Estimated by a model fitted to DFT

- zinc-blende aluminum arsenide, diffusion of interstitial W, q = 0: surrogate HSE migration barrier 1.63 eV
- β-gallium(III) oxide, diffusion of interstitial Fe, q = 0: ML-estimated r²SCAN migration barrier 0.15 eV
- diamond-cubic carbon, diffusion of interstitial Bi, q = +1: estimated r²SCAN migration barrier 5.81 eV
- zircon-type hafnium orthosilicate, diffusion of interstitial N, q = -1: ML-estimated r²SCAN migration barrier 1.27 eV
- 3C-silicon carbide, diffusion of interstitial Co, q = +1: ML-HSE migration barrier 2.81 eV
- cuprite copper(I) oxide, diffusion of interstitial Sb, q = +3: ML-predicted HSE migration barrier 0.99 eV
- orthorhombic yttrium trifluoride, diffusion of interstitial As, q = +5: surrogate HSE migration barrier 2.22 eV
- La2O3 (P-3m1), Lu migration by the interstitial mechanism, hexagonal, charge +1: surrogate r²SCAN migration barrier 1.22 eV
- tetragonal zirconium dioxide, diffusion of interstitial Si, q = 0: surrogate r²SCAN migration barrier 1.31 eV
- ZnTe (F-43m), Fe migration by the interstitial mechanism, zinc-blende, charge +2: ML-estimated r²SCAN migration barrier 0.58 eV
- orthorhombic disilicon dinitride oxide, diffusion of interstitial Mn, q = +3: ML-estimated HSE migration barrier 0.55 eV
- α-quartz germania, diffusion of interstitial C, q = +4: surrogate r²SCAN migration barrier 1.38 eV
- tetragonal STO, Va(O)-mediated P(O) diffusion, q = +1: ML-estimated r²SCAN migration barrier 1.27 eV
- GaAs (F-43m), Pd migration by the interstitial mechanism, zinc-blende, charge 0: estimated HSE migration barrier 0.38 eV
- AlN (P63mc), Fe migration by the vacancy mechanism, wurtzite, on Al's site, paired with a vacancy of Al, charge -1: ML-estimated r²SCAN migration barrier 2.79 eV
- orthorhombic nickel monosilicide, Va(Ni)-mediated Sc(Ni) diffusion: estimated r²SCAN migration barrier 2.45 eV
- fluorite-type calcium fluoride, Va(F)-mediated As(F) diffusion, q = -1: estimated r²SCAN migration barrier 2.28 eV
- zinc-blende cadmium telluride, diffusion of interstitial Ru, q = +1: surrogate r²SCAN migration barrier 0.66 eV
- Si (Fd-3m), Pt migration by the vacancy mechanism, diamond-cubic, on Si's site, paired with a vacancy of Si, charge 0: ML-r²SCAN migration barrier 1.36 eV
- zinc-blende boron nitride, diffusion of interstitial Br, q = +1: ML-predicted r²SCAN migration barrier 2.85 eV
- bixbyite indium(III) oxide, diffusion of interstitial As, q = +1: surrogate HSE migration barrier 1.24 eV
- rutile stannic oxide, diffusion of interstitial N, q = +5: ML-estimated r²SCAN migration barrier 0.96 eV
- polar orthorhombic hafnia, diffusion of interstitial Ba, q = +2: estimated r²SCAN migration barrier 1.94 eV
- rock-salt titanium monocarbide, Va(Ti)-mediated Pd(Ti) diffusion: surrogate r²SCAN migration barrier 4.92 eV